Surrogate-model predictions

1. P63/mmc PtSn(10-10) on I-4 Zr3Te(110): estimated r2SCAN+rVV10 interfacial work of separation 3.7 J/m2
2. cubic TiIr3 (110) on a tetragonal BaMoO4 (001) substrate: estimated r2SCAN+rVV10 (remark: this method failed a lab check: work of separation) interfacial work of separation 1.22 J/m2
3. cubic LaMg (110) on a monoclinic Ta2Se3 (10-1) substrate: estimated r2SCAN+rVV10 interfacial work of separation 1.53 J/m2
4. hexagonal YCu5 (0001) on a tetragonal Ba2ZnN2 (001) substrate: estimated r2SCAN+rVV10 (remark: this method failed a lab check: work of separation) interfacial work of separation 1.47 J/m2
5. cubic CoAl (110) on a hexagonal La10Si8O3 (10-10) substrate: estimated r2SCAN+rVV10 interfacial work of separation 2.51 J/m2
6. I4/mcm KInTe2(100) on R-3m Ge4As2Te7(0001): estimated r2SCAN+rVV10 interfacial work of separation 0.24 J/m2
7. tetragonal CuAu (110) on a hexagonal CaAgAs (10-10) substrate: estimated r2SCAN+rVV10 (remark: this method failed a lab check: work of separation) interfacial work of separation 2.31 J/m2
8. Td-TaIrTe4 (001) on a cubic ZnSe (110) substrate: estimated r2SCAN+rVV10 (remark: this method failed a lab check: work of separation) interfacial work of separation 0.24 J/m2
9. cubic LaPd3 (100) on an orthorhombic BiInO3 (110) substrate: estimated r2SCAN+rVV10 (remark: this method failed a lab check: work of separation) interfacial work of separation 1.59 J/m2
10. tetragonal Nb5Si3 (100) on a tetragonal Ta2Se (001) substrate: estimated r2SCAN+rVV10 interfacial work of separation 1.55 J/m2
11. P21/m MoTe2(001) on P6422 TaSi2(10-10): estimated r2SCAN+rVV10 interfacial work of separation 1.38 J/m2
12. cubic LaNi2 (100) on a NaCl-type NdTe (100) substrate: estimated r2SCAN+rVV10 interfacial work of separation 1.64 J/m2
13. bcc Nb (110) on a hexagonal Cr2AlC (10-10) substrate: estimated r2SCAN+rVV10 interfacial work of separation 3.46 J/m2
14. Ca(111) on NbSi2(0001) (C40 structure): estimated r2SCAN+rVV10 (remark: this method has passed no lab check, and failed one on pairs that react) interfacial work of separation 2.29 J/m2
15. tetragonal FePt (001) on a δ-Ni2Si (001) substrate: estimated r2SCAN+rVV10 interfacial work of separation 4.31 J/m2
16. cubic MgAl2O4 (111) on an orthorhombic LaInO3 (110) substrate: estimated r2SCAN+rVV10 interfacial work of separation 2.31 J/m2